Surrogate-model predictions

formula, space group, system, theory, remark, result
cubic diamond (C), -, pair made of an interstitial manganese atom and substitutional boron, estimated HSE06 hybrid DFT, shallow levels aren't counted, (1-/0) level relative to the valence band maximum 5.12 eV
tungstenite (WS2), "P6_3/mmc, No. 194", pair made of an interstitial vanadium atom and a barium dopant on a tungsten site, ML-estimated HSE06 hybrid DFT, shallow levels aren't counted, (0/1+) level relative to the valence band maximum 0.17 eV
ferroelectric orthorhombic HfO2, -, pair made of a strontium dopant on a hafnium site and a silicon dopant on an oxygen site, surrogate HSE06 hybrid DFT, shallow levels aren't counted, (2-/0) level relative to the valence band maximum 3.41 eV
InGaZnO4, P2/m, "Sr on Ga's site next to W on Ga's site, an ordered alloy", surrogate HSE06 hybrid DFT, shallow levels aren't counted, (0/1+) level relative to the valence band maximum 2.95 eV
cubic Sc2O3, Ia-3, interstitial Fe next to interstitial N, ML-HSE06 hybrid DFT, shallow levels aren't counted, (3-/2-) level relative to the valence band maximum 4.89 eV
h-BN, -, pair made of an interstitial hydrogen atom and a titanium dopant on a boron site, ML-HSE06 hybrid DFT, shallow levels aren't counted, (1+/2+) level relative to the valence band maximum 1.42 eV
α-quartz SiO2, "P3_221, No. 154", pair made of an interstitial potassium atom and an interstitial copper atom, estimated HSE06 hybrid DFT, shallow levels aren't counted, (2-/0) level relative to the valence band maximum 7.54 eV
monoclinic Ga2O3, -, pair made of an interstitial lithium atom and a vacancy on the oxygen sublattice, surrogate HSE06 hybrid DFT, shallow levels aren't counted, (1+/3+) level relative to the valence band maximum 2.39 eV
sapphire (Al2O3), -, pair made of a silicon dopant on an aluminum site and a beryllium dopant on an aluminum site, ML-HSE06 hybrid DFT, shallow levels aren't counted, (0/1+) level relative to the valence band maximum 0.78 eV
ordered Hf0.5Zr0.5O2, "Pc, No. 7", "pair made of a native oxygen interstitial and a phosphorus dopant on a zirconium site, long-range-ordered alloy", surrogate HSE06 hybrid DFT, shallow levels aren't counted, (1+/3+) level relative to the valence band maximum 0.93 eV
monoclinic ZrO2, -, pair made of an interstitial beryllium atom and an iodine dopant on an oxygen site, estimated HSE06 hybrid DFT, shallow levels aren't counted, (3-/1-) level relative to the valence band maximum 5.2 eV
cubic Y2O3, Ia-3, Ge on Y's site next to Sc on Y's site, surrogate HSE06 hybrid DFT, shallow levels aren't counted, (1-/1+) level relative to the valence band maximum 3.71 eV
rock-salt MgO, -, pair made of a nitrogen dopant on an oxygen site and a silver dopant on a magnesium site, estimated HSE06 hybrid DFT, shallow levels aren't counted, (2+/3+) level relative to the valence band maximum 0.56 eV
ZB GaAs, -, pair made of a lanthanum dopant on a gallium site and an arsenic-on-gallium antisite defect, ML-predicted HSE06 hybrid DFT, shallow levels aren't counted, (1+/2+) level relative to the valence band maximum 0.52 eV
hexagonal La2O3, -, pair made of an interstitial potassium atom and an interstitial iron atom, surrogate HSE06 hybrid DFT, shallow levels aren't counted, (3+/4+) level relative to the valence band maximum 1.48 eV
bixbyite In2O3, "Ia-3, No. 206", pair made of an interstitial nitrogen atom and a zirconium dopant on an indium site, estimated HSE06 hybrid DFT, shallow levels aren't counted, (0/1+) level relative to the valence band maximum 1.65 eV